Approximate values from a learned model for materials that may not exist (not simulated directly)

Ba2Mg3Ni5F20 in P-1 | ML-r2SCAN+U | estimated bandgap energy: 5.20 eV
MoTi<sub>4</sub>Te<sub>8</sub> (molybdenum titanium telluride) in Cmmm | ML-r²SCAN | estimated bandgap energy: 0.00 eV